Output of a DFT surrogate for known or invented materials:

According to ML-HSE06, on the structure from r2SCAN+rVV10, Ca1 Ge1 Se2 [R-3m, #166] has an electronic permittivity in HSE06 of 9.2.
According to ML-r2SCAN, B1 La3 O9 Se1 [P63, #173] has an electronic permittivity of 3.76.
According to ML-r2SCAN, Cs2KDy3S6 [Pmma] has an electronic permittivity by r2SCAN of 4.64.
At the ML-HSE06 level, Cu3 O5 Sr2 [Immm, #71] shows an electronic permittivity of 5.15.
At the ML-r2SCAN and r2SCAN+rVV10 level, ordered GeSe0.2S0.8 [Cm, #8] shows an electronic permittivity of 13.2.
At the ML-HSE06, on the structure from r2SCAN+U level, Li2MgTiO4 [P2/m] shows an electronic permittivity in HSE06 of 3.86.
According to ML-HSE06, Ga4 O12 Ti3 [C2/m, #12] has an electronic permittivity of 4.42.
According to ML-HSE06, O14 V2 W3 [P2/c, #13] has an electronic permittivity of 5.18.
According to ML-r2SCAN, F7 In1 Sr2 [Pnma, #62] has an electronic permittivity of 2.30.
At the ML-r2SCAN level, Zn5Se4S [I-4] shows an electronic permittivity by r2SCAN of 6.19.
At the ML-r2SCAN and HSE06 level, Y3AmO7 [Amm2] shows an electronic permittivity of 4.36.
According to ML-HSE06, LiUO2(VO4)·4H2O [P4/n, #85] has an electronic permittivity of 2.73.
According to ML-r2SCAN+U and HSE06, F8 Ge2 Ti1 [P21, #4] has an electronic permittivity of 2.65.
According to ML-r2SCAN, AgHg2BS4 [I-4] has an electronic permittivity by r2SCAN of 8.7.
At the ML-HSEsol level, Cd3 Ge4 Mg1 P8 [Cc, #9] shows an electronic permittivity of 9.5.
According to ML-r2SCAN, Zn4Te3S [Pmn21] has an electronic permittivity of 7.19.
At the ML-HSE06 level, In2 Mg1 Se4 [I-42m, #121] shows an electronic permittivity of 5.86.
At the ML-r2SCAN level, Ba3 La1 O6 Rh1 [R-3c, #167] shows an electronic permittivity of 4.78.
At the ML-HSE06 level, Ba1 Na2 Se2 Si1 Te2 [C2, #5] shows an electronic permittivity of 5.14.
At the ML-r2SCAN level, Bi1 K1 O4 Ra1 [I4mm, #107] shows an electronic permittivity by r2SCAN of 4.15.
According to ML-r2SCAN+U and HSE06, cubic Cr3B7O13Br has an electronic permittivity of 3.31.
According to ML-r2SCAN, Hf1 N4 Si2 [Pmm2, #25] has an electronic permittivity by r2SCAN of 5.26.
According to ML-r2SCAN and r2SCAN+rVV10, Co1 S3 Ti1 Tl1 [P21/m, #11] has an electronic permittivity of 11.6.
According to ML-r2SCAN, Ge1 Na2 O8 Pb1 Rh2 [P21/m, #11] has an electronic permittivity by r2SCAN of 5.50.
According to ML-r2SCAN, Ge1 La4 O4 Pb1 S6 [Pnma, #62] has an electronic permittivity of 6.41.
According to ML-HSE06, F4 K2 Zn1 [Pnma, #62] has an electronic permittivity of 1.91.
At the ML-HSEsol level, Al1 Cr1 P1 [I4mm, #107] shows an electronic permittivity of 22.3.
According to ML-r2SCAN and r2SCAN+rVV10, Ba2AsCl [P321] has an electronic permittivity of 5.54.
At the ML-HSE06 level, Ba1 Ce1 N6 W2 [Amm2, #38] shows an electronic permittivity of 9.9.
At the ML-r2SCAN level, Ag7 Bi8 O16 Tl1 [C2/m, #12] shows an electronic permittivity by r2SCAN of 6.19.
At the ML-HSE06 level, Se4 Si1 Sr2 [P21/m, #11] shows an electronic permittivity of 5.09.
According to ML-HSE06+D3, ordered CdTe0.5S0.5 [R3m, #160] has an electronic permittivity of 6.30.